Values estimated by a neural network for known or invented materials.

When the aragonite-type LaBO3(100)/orthorhombic BaCu2Se2(001) heterojunction is calculated with ML-r²SCAN+rVV10 with HSE06 band edges, the barrier height for holes going from the film to the substrate is -2.89 eV. When the cubic Bi4Si3O12(110)/cubic CaS(100) heterojunction is calculated with ML-r²SCAN+rVV10 with HSE06 band edges, the barrier height for holes going from the film to the substrate is -1.42 eV. When the hexagonal WSe2(0001)/monoclinic SrNb2O6(011) heterojunction is calculated with ML-r²SCAN+rVV10 with HSE06 band edges, the barrier height for holes going from the film to the substrate is 1.70 eV. When the monoclinic HfZrO4(10-2) [ferroelectric hafnia (210)]/tetragonal MgF2(110) heterojunction is calculated with ML-r²SCAN+rVV10 with HSE06 band edges, the barrier height for holes going from the film to the substrate is 3.08 eV. When the monoclinic Ta2O5(100)/cubic GeTe(100) heterojunction is calculated with ML-r²SCAN+rVV10 with HSE06 band edges, the barrier height for holes going from the film to the substrate is -4.48 eV. When the orthorhombic OsAs2(010)/cubic SrTe(100) heterojunction is calculated with ML-r²SCAN+rVV10 with HSE06 band edges, the barrier height for holes going from the film to the substrate is -0.05 eV. When the monoclinic YTaO4(11-1)/orthorhombic BaCO3(100) heterojunction is calculated with ML-r²SCAN+rVV10 with HSE06 band edges, the barrier height for holes going from the film to the substrate is -0.20 eV. We ran ML-r²SCAN+rVV10 with HSE06 band edges on the cubic LaP(100)/tetragonal MgF2(101) heterojunction, fit 4 and found that its barrier height for holes going from the film to the substrate is 6.36 eV. When I-42d ZnCN2(110) on Fd-3m Si(110) is calculated with ML-r²SCAN+rVV10 with HSE06 band edges, the barrier height for holes going from the film to the substrate is -2.16 eV. We ran ML-r²SCAN+rVV10 with HSE06 band edges on the trigonal HfS2(0001)/orthorhombic Ba3P4(100) heterojunction and found that its barrier height for holes going from the film to the substrate is -1.00 eV. When the cubic BeS(110)/orthorhombic BaCl2(001) heterojunction, fit 3 is calculated with ML-r²SCAN+rVV10 with HSE06 band edges, the barrier height for holes going from the film to the substrate is 1.36 eV. When P4/nmm BaZrN2(001) on F-43m AlP(110) is calculated with ML-r²SCAN+rVV10 with HSE06 band edges, the barrier height for holes going from the film to the substrate is 1.71 eV.